Estimated by a model fitted to DFT

bixbyite In2O3, complex formed by Li on the In site and Sr on the In site
functional: ML-HSE06
remark: shallow levels aren't counted
transition level above valence band (-2/-3): 2.04 eV

4H-SiC (P6_3mc), complex formed by Co on the Si site and interstitial C
functional: estimated HSE06
remark: shallow levels aren't counted
transition level above valence band (+1/0): 1.03 eV